Please note that all values here are machine-learned estimates of the indicated method's results, not actual calculations or measurements. Some random noise has been added.

ML-DFT (r2SCAN) puts the solute segregation energy (energy with the dopant at its preferred interface site less that with it in the semiconductor) for Te on a host lattice site at the plane of contact between a-Ga0.7La0.3O1.5 and silicon(100) (remark: an idealized interface; a learned potential made the glass) at about -0.50 eV.
This section concerns lithium on germanium(100) with N on the Ge sublattice at the interface (remark: an idealized interface), whose segregation energy (dopant energy at the best interface site minus that inside the semiconductor) in ML-DFT (r2SCAN) is -4.0 eV.
Method: ML-DFT (r2SCAN); property: interfacial segregation energy; structure: interstitial Ta located at the germanium(110)/tantalum disilicide (CrSi2 type) boundary (remark: an idealized interface); value: -3.24 eV.
ML-DFT (r2SCAN) predicts the segregation energy (final minus initial energy as the dopant leaves the semiconductor interior for the best interface site) for copper on SiGe(110) with one Ta atom in an interstitial position at the interface (remark: an idealized interface) to be about -1.6 eV.
The ML-DFT (r2SCAN) value of the dopant segregation energy (best interface site relative to the semiconductor interior, negative if the interface is preferred) for a substitutional As atom at the plane of contact between silver and germanium(100) (remark: an idealized interface) is about -1.2 eV.
With ML-DFT (r2SCAN), the energy of segregation (dopant at the optimal interface site minus dopant in the semiconductor) for S on the Ge sublattice at an interface site in the Hf3Ge2/germanium(110) stack (remark: an idealized interface) is -3.3 eV.
The ML-DFT (r2SCAN) value of the interfacial segregation energy (energy at the preferred interface site, taking the semiconductor interior as zero) for the iridium monosilicide (MnP type)/SiGe(100) heterointerface hosting the Mn_i defect (remark: an idealized interface) is about -1.55 eV.
In this work, the segregation energy (minimum dopant energy over interface sites minus its energy within the semiconductor) for one Nb atom in an interstitial position at the Pd3B/silicon(100) interface (remark: an idealized interface) at the ML-DFT (r2SCAN) level is about -2.59 eV.
According to ML-DFT (r2SCAN), the interfacial segregation energy for B occupying one Si site at the interface of a-Y0.6B0.4O1.5 on silicon(100) (remark: an idealized interface; a learned potential made the glass) equals about -0.1 eV.
Going by ML-DFT (r2SCAN), the segregation energy (dopant energy at the best interface site minus that inside the semiconductor) for ScPd2Ga on germanium(100) with an extra Co atom between lattice sites at the interface (remark: an idealized interface) should be -2.0 eV.
The ML-DFT (r2SCAN) value of the solute segregation energy (energy with the dopant at its preferred interface site less that with it in the semiconductor) for As at a site normally held by Si at the interface of silicon(110) with an overlayer of gadolinium disilicide (remark: an idealized interface) is -1.15 eV.
For an interface between tungsten monoboride and silicon(110) containing the N interstitial (remark: an idealized interface), the segregation energy (dopant energy at the best interface site minus that inside the semiconductor) at the ML-DFT (r2SCAN) level of theory is about -1.3 eV.
For an extra Mo atom between lattice sites at the boundary between silicon(110) and a film of tungsten (remark: an idealized interface), ML-DFT (r2SCAN) gives the segregation energy as -1.84 eV.
Result for the Sc interstitial at the plane of contact between hafnium and germanium(110) (remark: an idealized interface), ML-DFT (r2SCAN) level, interface segregation energy (referenced to the dopant inside the semiconductor, negative if the best interface site attracts it): -2.65 eV.
Checked the ML-DFT (r2SCAN) segregation energy (minimum dopant energy over interface sites minus its energy within the semiconductor) for the Sb-on-Si substitution at an interface site in the titanium monoboride (relaxed from COD 9008946)/silicon(110) stack (remark: an idealized interface) and got -1.1 eV.
Based on ML-DFT (r2SCAN), the bulk-to-interface transfer energy (dopant energy at the best interface site minus that in the semiconductor) for the a-Al2Ti2O7/silicon(100) interface with a single vanadium interstitial (remark: an idealized interface; a learned potential made the glass) is estimated at about -0.2 eV.
